Machine-learning estimates.

| crystal | symmetry | case | method | remark | result |
|---|---|---|---|---|---|
| In(101) on A-type sesquioxide-type La2O3(0001) | - | - | ML-r2SCAN+rVV10 | this method failed a lab check | work of separation 0.6 J/m² |
| LaBi3Ti3O12 | I4/mmm | - | ML-HSE06 | - | electronic permittivity 6.0 |
| half-Heusler LiAlGe | - | - | ML-r2SCAN, quasi-harmonic to first order | - | mean linear thermal expansion at 300 K by r2SCAN 13 10⁻⁶/K |
| Li3Mg2AgGe2Te8 | R3 | - | ML-r2SCAN+rVV10 | - | hole mass 1.0 m_e |
| TaRe3N6 | P63/mcm | one rhenium and one tantalum atom with their lattice sites swapped, charge: 0 | ML-r2SCAN | - | energy to exchange two nearby atoms 1.5 eV |
| TaMn4NbCu6Ni4O24 | Pm | - | ML-r2SCAN+U | without LO-TO splitting | highest zone-center phonon frequency 749 cm⁻¹ |
| bilayer WCu2Se4 | - | - | ML-r2SCAN+rVV10 | this method failed a lab check | work of separation 0.31 J/m² |
| glassy Al0.4Sr0.28Si0.24Ti0.08O1.52 | - | - | ML-r2SCAN | a learned potential made the glass | predicted gap with tail states 3.7 eV |
| Nb4N5(001) (I4/m) grown on PbTiO3(110) (Pm-3m) | - | - | ML-r2SCAN+rVV10 | this method failed a lab check | work of separation 1.7 J/m² |
| Nb3SiSe2 | P4/m | - | ML-PBEsol | - | resistivity at 300 K 59 μΩ cm |
| InAsS4 | I-4 | Sn_{In} center | ML-r2SCAN+rVV10 with HSE06 band edges | further charges may be stable | transition level above valence band (+1/0) 1.9 eV |
| glassy Te0.54Ge0.33S0.13 | - | - | ML-r2SCAN+D3 | a learned potential made the glass | predicted gap without tail states 1.0 eV |
| AlP–Hg0.25Zn0.75S heterointerface, coherently strained to (001)-oriented GaP | - | - | ML-HSE06 + spin-orbit coupling | this method failed a lab check | hole barrier from the first layer into the second 0.2 eV |
| YAgS2 | P212121 | - | ML-HSE06 | - | predicted band gap 2.5 eV |
| glassy silicon zirconium aluminum boron oxynitride (Zr/(Si+Zr+Al+B) = 0.24, Al/(Si+Zr+Al+B) = 0.21, B/(Si+Zr+Al+B) = 0.08, N/(N+O) = 0.24) | - | - | ML-r2SCAN+rVV10 | a learned potential made the glass | density 3.4 g/cm³ |
| AgHg2GaS4 | I-42m | Hg_{Ag} center | ML-r2SCAN with HSE06 band edges | further charges may be stable | transition level above valence band (+1/0) 1.2 eV |